We used a machine-learned model to estimate what the named method would give for every value below; these are not calculations or measurements. Some random noise has been added.

With the ML-HSE06 functional, the binding energy (positive if they attract) (between neutral defects) for B on Si's site next to interstitial Al in diamond cubic Si (Fd-3m) works out to 1.8 eV.
For a system consisting of the Mn-Na pair (Mn_{Si}–Na_{i}) in zinc-blende SiGe (ordered alloy), the ML-HSE06 association energy (positive if bound) for neutral defects is 1.7 eV.
For a vanadium-for-Ge substitution adjacent to a Mn-for-Si substitution in zinc-blende SiGe (F-43m, long-range-ordered alloy), ML-HSE06 gives the binding energy for neutral pair from neutral constituents (> 0 is attractive) as 3.2 eV.
Note that the ML-HSE06 interstitial trapping energy for the defect in elemental silicon-I made by adding one hafnium atom in an interstitial position to a complex of one vacancy and two As on adjoining lattice sites (remark: all defects neutral) is about 2.7 eV.
With exchange and correlation described by ML-HSE06, the interstitial detachment energy (cost of moving the added interstitial far from the cluster, all species neutral) for one nitrogen atom in an interstitial position held at a complex of one vacancy and two Sb on adjoining lattice sites in diamond-cubic Ge (Fd-3m) is 2.4 eV.
Checked the ML-HSE06 binding energy (positive if they attract) (between neutral defects) for the scandium-ruthenium pair (Sc<sub>i</sub>–Ru<sub>Si</sub>) in Si (silicon) and got 2.0 eV.
The table lists the ML-HSE06 pair binding energy for neutral pair from neutral constituents (energy cost of separating the pair) for the $\mathrm{Y_{Si}}$-$\mathrm{Mg_{Si}}$ associate in zinc blende SiGe (F-43m, an ordered alloy) as about 0.9 eV.
For the total binding energy (energy released on assembling the neutral cluster from isolated neutral defects) for a vacancy decorated with two C and one Al on adjacent substitutional sites in diamond cubic elemental silicon, the ML-HSE06 value is about 2.1 eV.
The short answer is that the ML-HSE06 E_b (neutral defects, positive means attraction) for the ruthenium-boron pair (Ru(Ge)–B(Ge)) in α-Ge is 0.0 eV.
